Compound, Space group, Theory, Mean sound speed [km s⁻¹]
Ca2MgPd2Zn, I4/mmm, ML-DFT-r2SCAN, 2.43